Surrogate-model predictions

Mg_Sn-S_O in romarchite (tin monoxide) was studied in estimated HSE06 hybrid DFT, where its binding energy of the complex (positive = bound) for Mg_Sn⁰ + S_O⁰ -> (Mg_Sn–S_O)⁰ equals 0.12 eV.
Hf_Ga-Co_i in α-gallium nitride was studied in ML-estimated HSE06 hybrid DFT, where its binding energy of the complex (positive = bound) for Fermi energy at mid-gap equals -0.36 eV.
Cl_i-O_i in rutile (titanium dioxide) was studied in ML-estimated HSE06 hybrid DFT, where its binding energy of the complex (positive = bound) for Cl_i⁻ + O_i²⁻ -> (Cl_i–O_i)³⁻ equals 0.3 eV.
Within estimated HSE06 hybrid DFT, Cd on Si's site next to interstitial H in alpha-quartz SiO2 (P3221) is found to have a binding energy of the complex (positive = bound) for neutral pair from neutral constituents of 6.17 eV.
Sc_Al-Y_Al in 2H-aluminum nitride was studied in surrogate HSE06 hybrid DFT, where its binding energy of the complex (positive = bound) for Fermi energy at the conduction band edge equals 0.06 eV.
Within ML-predicted HSE06 hybrid DFT, C_Hf-Ti_Hf in HZO (HfZrO4) (No. 7) (an ordered alloy) is found to have a binding energy of the complex (positive = bound) for C_Hf²⁺ + Ti_Hf⁰ -> (C_Hf–Ti_Hf)²⁺ of 0.62 eV.
Within ML-predicted HSE06 hybrid DFT, Al_B-Mo_B in boron nitride (BN) (No. 216) is found to have a binding energy of the complex (positive = bound) for neutral pair from neutral constituents of 0.26 eV.
Mg_Zr-Na_i in m-zirconia was studied in ML-estimated HSE06 hybrid DFT, where its binding energy of the complex (positive = bound) for Fermi energy at mid-gap equals 1.07 eV.
Within surrogate HSE06 hybrid DFT, F_i-Mn_i in diamond cubic silicon is found to have a binding energy of the complex (positive = bound) for Fermi energy at the valence band edge of -0.02 eV.
Lu_C-Vac_Si in 3C-silicon carbide (No. 216) was studied in surrogate HSE06 hybrid DFT, where its binding energy of the complex (positive = bound) for Lu_C⁺ + Vac_Si⁰ -> (Lu_C–Vac_Si)⁺ equals 5.47 eV.
Within estimated HSE06 hybrid DFT, Cu_Ga-Mn_Ga in β-gallium oxide (No. 12) is found to have a binding energy of the complex (positive = bound) for Cu_Ga⁻ + Mn_Ga⁻ -> (Cu_Ga–Mn_Ga)²⁻ of 0.14 eV.
In_Hf-Fe_i in monoclinic hafnium oxide (No. 14) was studied in ML-HSE06 hybrid DFT, where its binding energy of the complex (positive = bound) for Fermi energy at the conduction band edge equals 0.2 eV.